# ML estimates for materials that may not exist

We ran ML-r²SCAN with HSE06's shift on melt-quenched amorphous tin-arsenic-selenium (8 at.% Sn, 59 at.% As and 33 at.% Se) (remark: a learned potential made the glass; this method failed a lab check) and found that its estimated optical band gap Eg from the Tauc plot is 0.9 eV.